Formula  Symmetry  System  Functional  Remark  Result
Mg2TiO4  No. 25  Mg_{i}  an ML model of the study of a defect (r2SCAN, against HSE06's band edges, with one trapped carrier's self-interaction removed)  further charges may be stable  defect formation energy (DFE) with EF at the center of the band gap, under defect-favoring growth conditions -1.18 eV
Mg4GeIr  No. 97  -  ML-r2SCAN  -  bare plasma frequency ωpl 3.97 eV